Estimated by a model fitted to DFT

At the ML-estimated r2SCAN+rVV10 level, P-43m Cu3TaS4(100) on P-43m Cu3VS4(100) shows a work per unit area to separate the interface into two free surfaces of 1.35 J/m².
According to ML-estimated r2SCAN+rVV10, P-6m2 WC(11-20) on Pnma PdSi(011) has a work per unit area to separate the interface into two free surfaces of 3.04 J/m².
According to ML-estimated r2SCAN+rVV10, C2/m TaTe2(20-1) on Ibam SiS2(100) (remark: this method failed a lab check: work of separation) has a work per unit area to separate the interface into two free surfaces of 0.16 J/m².
According to ML-estimated r2SCAN+rVV10, SrHg(110) [Pm-3m] on an In(101) [I4/mmm] substrate has a work per unit area to separate the interface into two free surfaces of 1.32 J/m².
According to ML-estimated r2SCAN+rVV10, V(110) on Sn-ended Zr2SnC(0001) (211 MAX structure) (remark: this method has passed no lab check, and failed one on pairs that react) has a reversible work per unit area to separate the interface into two free surfaces of 3.69 J/m².
At the ML-estimated r2SCAN+rVV10 level, Ce(111)/YB-terminated YB2(11−21) (aluminium diboride structure) (remark: this method has passed no lab check, and failed one on pairs that react) shows a reversible work per unit area to separate the interface into two free surfaces of 2.71 J/m².
According to ML-estimated r2SCAN+rVV10, P63/mmc NiSb(10-10) on Pbcm TlF(001) (remark: this method failed a lab check: work of separation) has a work per unit area to separate the interface into two free surfaces of 0.32 J/m².
According to ML-estimated r2SCAN+rVV10, P63/mmc TiSe(10-10) on Pm-3m YMg(100) has a work per unit area to separate the interface into two free surfaces of 1.79 J/m².
At the ML-estimated r2SCAN+rVV10 level, Fm-3m LaH2(110) on Fm-3m Mg2Si(111) (remark: this method failed a lab check: work of separation) shows a work per unit area to separate the interface into two free surfaces of 1.22 J/m².
At the ML-estimated r2SCAN+rVV10 level, ZrSi(001) [Cmcm] on an Al(100) [Fm-3m] substrate shows a work per unit area to separate the interface into two free surfaces of 2.32 J/m².
At the ML-estimated r2SCAN+rVV10 level, TmTl(111) [Pm-3m] on an Au(111) [Fm-3m] substrate shows a work per unit area to separate the interface into two free surfaces of 2.65 J/m².
At the ML-estimated r2SCAN+rVV10 level, Er(0001) [P63/mmc] on a KO(110) [Cmce] substrate (remark: this method failed a lab check: work of separation) shows a work per unit area to separate the interface into two free surfaces of 2.26 J/m².